tetragonal Na2B2O7 (No. 88); ML-DFT-r2SCAN; estimated band gap 4.22 eV
orthorhombic CaBiAlO4 (No. 63); ML-r2SCAN, without spin-orbit coupling, averaged at 300 K, over all directions; average hole effective mass 0.88 mₑ
tetragonal Ba4CaTi5O15 (No. 123), neutral vacant Ba site, Ba-rich conditions; ML-r2SCAN+U; E_f 8.96 eV
trigonal Ti4VGe3 (0001) surface (No. 162); ML-DFT-r2SCAN; specific surface energy 1.86 J/m^2
monoclinic La2Sc3Si (No. 8); ML-DFT-r2SCAN; formation enthalpy -0.25 eV/atom
(In2O3)0.607(Ga2O3)0.179(ZrO2)0.214 glass; ML-r2SCAN+rVV10 (remark: a learned potential made the glass); energy of formation ΔEf -2.07 eV/atom
La2GeS (C2/m); ML-DFT-HSE06; estimated band gap 0.00 eV
orthorhombic Rb3NaCu2Te2S (No. 63); ML-r2SCANh; formation enthalpy -0.93 eV/atom
monoclinic Ag2In2S3Se (No. 5); ML-DFT-HSE06; estimated band gap 1.38 eV
PdO2 (Pnnm), F on O's site; ML-DFT-HSE06 (remark: further charges may be stable); (0/−) level relative to the valence band maximum 1.32 eV
triclinic Li18TiHf3Mg5N17 (No. 1), neutral vacant N site, N-rich conditions; ML-DFT-r2SCAN; E_f 0.03 eV
(SiO2)0.701(Al2O3)0.188(Na2O)0.11 glass; ML-r2SCAN with HSE06's shift (remark: a learned potential made the glass; this method failed a lab check); estimated Tauc band gap 6.39 eV
copper(111)/bismuth selenide monolayer contact; ML-r2SCAN+rVV10; work of separation without relaxation 1.09 J/m^2
monoclinic K2Mg2Si8O19 (20-1) surface (No. 5), from the bulk band edges; ML-DFT-HSE06; E_vac − E_VBM 8.24 eV
orthorhombic CoPdH2 (No. 71); ML-DFT-r2SCAN; formation enthalpy 0.07 eV/atom
Na2SnGeAs2 (P63mc); ML-r2SCAN+rVV10; electron effective mass 0.258 mₑ
orthorhombic TbNi4Ge (010) surface (No. 65); an ML model of the study of adsorption in HSE06 (starting from r2SCAN's structures); O adsorption energy (HSE06) -1.49 eV
rhombohedral Na3TeSe3Br (No. 160); ML-r2SCAN+rVV10; estimated band gap 1.74 eV
Ni3Sn4 on an AlGaN2(000-1) substrate; ML-DFT-r2SCAN; areal energy density of the interface 2.01 J/m^2
tetragonal Fe2TeSi (No. 123); ML-DFT-r2SCAN; formation enthalpy 0.04 eV/atom
Cu3Au(111)/polar orthorhombic hafnia-type hafnium oxide (110) interface; ML-r2SCAN+rVV10 with HSE06 band edges; n-type Schottky barrier 2.91 eV
magnesium tungstate (010)/lanthanum oxyselenide (01-11); ML-r2SCAN+rVV10 (remark: this method failed a lab check); work of separation 0.82 J/m^2
cubic NbRhCuIn (No. 216); ML-evGW0; estimated band gap 0.31 eV
cubic GdAu2Pb (100) surface (No. 225); ML-DFT-PBEsol; work function 4.27 eV